Output of a DFT surrogate for known or invented materials (not first-principles results)

[ML-DFT (r2SCAN)] Pd2MgZn2O7 [P-42_1m]: valence-band hole effective mass = 3.12 m₀
[ML-r2SCAN+rVV10] Cs11TaCl8O4 [P4/mbm]: valence-band hole effective mass = 5.1 m₀
[ML-r2SCAN+rVV10] C10F26Cl2SrN6O8 [P-1]: valence-band hole effective mass = 27.4 m₀
[ML-DFT (r2SCAN)] Bi9La5As6S40 [C2/c]: valence-band hole effective mass = 3.9 m₀
[ML-r2SCAN+U] MgP2SeO9 [Cm]: valence-band hole effective mass = 4.5 m₀
[ML-r2SCAN+rVV10] InCr3Nb3Pr2O21 [Pca2_1]: valence-band hole effective mass = 12.1 m₀
[ML-DFT (r2SCAN)] H5O9KS2 [P2_1/c]: valence-band hole effective mass = 29.5 m₀
[ML-DFT (r2SCAN)] Ba4Sm4Cd3PtO15 [I4/mmm]: valence-band hole effective mass = 2.07 m₀
[ML-r2SCAN+rVV10] Ba2YTaS6 [R-3m]: valence-band hole effective mass = 0.86 m₀
[ML-DFT (r2SCAN)] NaCHN4·H2O [Pmma]: valence-band hole effective mass = 4.7 m₀
[ML-DFT (r2SCAN)] Zn11LuNa2SbS15 [P4/mnc]: valence-band hole effective mass = 1.19 m₀
[ML-r2SCAN+rVV10] Li7TeCl3O5 [P6_3/mmc]: valence-band hole effective mass = 3.3 m₀
[ML-DFT (r2SCAN)] Mg6OS5 [C2/m]: valence-band hole effective mass = 1.14 m₀
[ML-r2SCAN+rVV10] BaHg3Se4 [P-43m]: valence-band hole effective mass = 0.78 m₀
[ML-r2SCAN+rVV10] Ag2ZnSiTe4 [I-4]: valence-band hole effective mass = 0.49 m₀
[ML-r2SCAN+U] RuSr2SnO6 [R3]: valence-band hole effective mass = 3.9 m₀